Estimates, from a fitted model

# ML-estimated band gap [eV]; ML-estimated melting point [K]
CdEuSiSe₄, 2.42, 1245
CoAgC₄O₈, 3.28, 760
Ba₀.₅Eu₀.₅O, 1.70, 2082
Ni₀.₀₅S₂Pt₀.₉₅, 0.86, 1295
Fe₂MgS₂O₂, 1.02, 1368
GeBiTe₃, 0.15, 840
La₀.₆Nd₀.₄YbSe₃, 1.27, 1731
HgAg₂Se₂, 0.82, 922
Ba₀.₉₉Ca₀.₀₁ZrS₃, 1.85, 1817
NaPPbO₄, 4.42, 1128
Ni₂BaSe₃, 0.47, 1350
Pb₂As₂O₇, 3.93, 1147
Ag₂Ba₃Ge₇Se₃S₁₅, 2.70, 1103
Tl₂ZnSi₂S₆, 2.91, 976
SnK₃O₃, 2.99, 1016
TaRbGeS₅, 1.83, 1148
Ag0.1568Cu1.8032Zn0.99Ge0.28Hf0.74S4, 2.19, 1364
In₅Hg₄CsTe₁₂, 1.09, 906
InTlTe₃Se₂, 1.01, 754
Bi₇CsSe₁₁, 0.44, 1024
NaI₀.₃₂F₀.₆₈, 6.46, 1042
HoGa₀.₇Al₀.₃O₃, 5.60, 2020
Zn₀.₃₄Cd₀.₆₆Te, 1.76, 1294
Ni0.92Zn0.08O, 3.88, 1993